Machine-learning estimates, not calculations

Calculations on a Sb–Mn defect pair (Sb(Si)–Mnᵢ) in diamond cubic silicon with ML-predicted DFT-HSE06 (remark: shallow levels aren't counted) yield a transition level above valence band (+1/0) of 1.01 eV.
Calculations on Zn on Sr's site next to interstitial H in tetragonal SrTiO3 (I4/mcm) with surrogate DFT-HSE06 (remark: shallow levels aren't counted) yield a transition level above valence band (+1/-1) of 3.25 eV.
With estimated DFT-HSE06, we obtain for an In–La defect pair (In(Mo)–La(Mo)) in 2H-molybdenum disulphide (remark: shallow levels aren't counted) a transition level above valence band (0/-1) of 0.18 eV.
Calculations on a Ga–Sc defect pair (Ga(B)–Sc(B)) in h-boron nitride (P6₃/mmc) with ML-estimated DFT-HSE06 (remark: shallow levels aren't counted) yield a transition level above valence band (-1/-2) of 4.95 eV.